Surrogate-model predictions

[ML-predicted r2SCAN+rVV10] NaH(100) on Rb2PtC2(10-10): work per unit area to separate the interface into two free surfaces = 0.19 J/m²
[ML-predicted r2SCAN+rVV10] Pbcn W2C(111) on P6/mmm TaB2(10-12): work per unit area to separate the interface into two free surfaces = 4.65 J/m²
[ML-predicted r2SCAN+rVV10] Pm-3m CoAl(110) on P63/mmc Mg(0001): work per unit area to separate the interface into two free surfaces = 2.32 J/m²
[ML-predicted r2SCAN+rVV10] YNi2(110) on K2S3(100) (remark: this method failed a lab check: work of separation): work per unit area to separate the interface into two free surfaces = 2.84 J/m²
[ML-predicted r2SCAN+rVV10] ZrRu(110) on Bi2SiO5(100) (remark: this method failed a lab check: work of separation): work per unit area to separate the interface into two free surfaces = 3.6 J/m²
[ML-predicted r2SCAN+rVV10] PrCd(110) on PtSe2(0001): work per unit area to separate the interface into two free surfaces = 1.53 J/m²
[ML-predicted r2SCAN+rVV10] KAgO(110) on InSe(0001) (P6_3/mmc): work per unit area to separate the interface into two free surfaces = 0.31 J/m²
[ML-predicted r2SCAN+rVV10] P-62m Pd2Si(10-10) on P2/c ScNbO4(110) (remark: this method failed a lab check: work of separation): work per unit area to separate the interface into two free surfaces = 0.85 J/m²